{"formula": "Si8H18N2O12Se2Al2", "sg": "P-1", "xc": "ML-r2SCAN+U+rVV10 shifted to the HSE06 gap", "ideal solar cell efficiency η (thickness L = 0.5 μm, direct absorption) [%]": 0.0}
{"formula": "Tl2PrGdSe4", "sg": "P-3m1", "xc": "ML-r2SCAN+rVV10 shifted to the HSE06 gap", "ideal solar cell efficiency η (thickness L = 0.5 μm, direct absorption) [%]": 8.0}
{"formula": "C8H14N2O5", "sg": "Cc", "xc": "ML-r2SCAN+rVV10 shifted to the HSE06 gap", "ideal solar cell efficiency η (thickness L = 0.5 μm, direct absorption) [%]": 0.0}
{"formula": "ordered Cs0.5Na0.5TlCl4", "sg": "I-4", "xc": "ML-r2SCAN+rVV10 shifted to the HSE06 gap", "ideal solar cell efficiency η (thickness L = 0.5 μm, direct absorption) [%]": 0.7}
{"formula": "CaCo2AsO6", "sg": "R3", "xc": "ML-r2SCAN+U shifted to the HSE06 gap", "ideal solar cell efficiency η (thickness L = 0.5 μm, direct absorption) [%]": 0.2}
{"formula": "C15H12Cl2N2", "sg": "P-1", "xc": "ML-r2SCAN+rVV10 shifted to the HSE06 gap", "ideal solar cell efficiency η (thickness L = 0.5 μm, direct absorption) [%]": 0.1}
{"formula": "C5H6N4OCr", "sg": "C2/c", "xc": "ML-r2SCAN+rVV10 shifted to the HSE06 gap", "ideal solar cell efficiency η (thickness L = 0.5 μm, direct absorption) [%]": 0.2}
{"formula": "Na2CuTiO4", "sg": "Pmmm", "xc": "ML-r2SCAN+U shifted to the HSE06 gap", "ideal solar cell efficiency η (thickness L = 0.5 μm, direct absorption) [%]": 0.7}
{"formula": "ytterbium orthoaluminate (YbAlO3)", "sg": "Pnma", "xc": "ML-r2SCAN shifted to the HSE06 gap", "ideal solar cell efficiency η (thickness L = 0.5 μm, direct absorption) [%]": 0.0}
{"formula": "Rb2LiFeO3", "sg": "Cmme", "xc": "ML-r2SCAN+U shifted to the HSE06 gap", "ideal solar cell efficiency η (thickness L = 0.5 μm, direct absorption) [%]": 0.0}
{"formula": "Y2TeS2", "sg": "P-3m1", "xc": "ML-r2SCAN+rVV10 shifted to the HSE06 gap", "ideal solar cell efficiency η (thickness L = 0.5 μm, direct absorption) [%]": 3.2}
{"formula": "Cs2N2S", "sg": "C2/c", "xc": "ML-r2SCAN+rVV10 shifted to the HSE06 gap", "ideal solar cell efficiency η (thickness L = 0.5 μm, direct absorption) [%]": 3.3}
{"formula": "TlZrS2I", "sg": "P21/m", "xc": "ML-r2SCAN+rVV10 shifted to the HSE06 gap", "ideal solar cell efficiency η (thickness L = 0.5 μm, direct absorption) [%]": 18.7}
{"formula": "Y3Ga4Ag4SbS14", "sg": "P-1", "xc": "ML-r2SCAN shifted to the HSE06 gap", "ideal solar cell efficiency η (thickness L = 0.5 μm, direct absorption) [%]": 7.0}
{"formula": "SrGe(GaO3)2", "sg": "R-3", "xc": "ML-r2SCAN shifted to the HSE06 gap", "ideal solar cell efficiency η (thickness L = 0.5 μm, direct absorption) [%]": 0.0}
{"formula": "Ba12Lu2Ga4O21", "sg": "Cmcm", "xc": "ML-r2SCAN+rVV10 shifted to the HSE06 gap", "ideal solar cell efficiency η (thickness L = 0.5 μm, direct absorption) [%]": 0.0}
{"formula": "LiGaGe", "sg": "F-43m", "xc": "ML-r2SCAN shifted to the HSE06 gap", "ideal solar cell efficiency η (thickness L = 0.5 μm, direct absorption) [%]": 7.6}
{"formula": "Ca2OH7", "sg": "Cm", "xc": "ML-r2SCAN+U+rVV10 shifted to the HSE06 gap", "ideal solar cell efficiency η (thickness L = 0.5 μm, direct absorption) [%]": 0.3}
{"formula": "C6H10MnCl4O2", "sg": "P21/c", "xc": "ML-r2SCAN+rVV10 shifted to the HSE06 gap", "ideal solar cell efficiency η (thickness L = 0.5 μm, direct absorption) [%]": 0.0}
{"formula": "Na3OAt", "sg": "P-3", "xc": "ML-r2SCAN+rVV10 shifted to the HSE06 gap", "ideal solar cell efficiency η (thickness L = 0.5 μm, direct absorption) [%]": 7.5}
{"formula": "Ba2NI", "sg": "R-3m", "xc": "ML-r2SCAN+rVV10 shifted to the HSE06 gap", "ideal solar cell efficiency η (thickness L = 0.5 μm, direct absorption) [%]": 12.9}
{"formula": "SrAgLaSe3", "sg": "P21/m", "xc": "ML-r2SCAN shifted to the HSE06 gap", "ideal solar cell efficiency η (thickness L = 0.5 μm, direct absorption) [%]": 11.7}
{"formula": "FrNaCuNb2O7", "sg": "P21/c", "xc": "ML-r2SCAN shifted to the HSE06 gap", "ideal solar cell efficiency η (thickness L = 0.5 μm, direct absorption) [%]": 0.6}
{"formula": "NpSb(SeO3)4", "sg": "P21/c", "xc": "ML-r2SCAN shifted to the HSE06 gap", "ideal solar cell efficiency η (thickness L = 0.5 μm, direct absorption) [%]": 4.2}
{"formula": "K2TeSe4", "sg": "C2/m", "xc": "ML-r2SCAN+rVV10 shifted to the HSE06 gap", "ideal solar cell efficiency η (thickness L = 0.5 μm, direct absorption) [%]": 23.5}
{"formula": "CuSn2(PO4)3", "sg": "P-1", "xc": "ML-r2SCAN+U shifted to the HSE06 gap", "ideal solar cell efficiency η (thickness L = 0.5 μm, direct absorption) [%]": 8.4}
{"formula": "C18H16N4O", "sg": "C2/c", "xc": "ML-r2SCAN+rVV10 shifted to the HSE06 gap", "ideal solar cell efficiency η (thickness L = 0.5 μm, direct absorption) [%]": 0.3}
{"formula": "NaLi2AcP2", "sg": "P-3m1", "xc": "ML-r2SCAN shifted to the HSE06 gap", "ideal solar cell efficiency η (thickness L = 0.5 μm, direct absorption) [%]": 19.3}
{"formula": "CsAg2InCl6", "sg": "R3", "xc": "ML-r2SCAN+rVV10 shifted to the HSE06 gap", "ideal solar cell efficiency η (thickness L = 0.5 μm, direct absorption) [%]": 0.7}
{"formula": "Li10Ti2Te3I9", "sg": "P-1", "xc": "ML-r2SCAN+rVV10 shifted to the HSE06 gap", "ideal solar cell efficiency η (thickness L = 0.5 μm, direct absorption) [%]": 15.3}
{"formula": "CaSnAsP", "sg": "I212121", "xc": "ML-r2SCAN shifted to the HSE06 gap", "ideal solar cell efficiency η (thickness L = 0.5 μm, direct absorption) [%]": 20.4}
{"formula": "Ge2H42N11O11", "sg": "Cmm2", "xc": "ML-r2SCAN+rVV10 shifted to the HSE06 gap", "ideal solar cell efficiency η (thickness L = 0.5 μm, direct absorption) [%]": 0.0}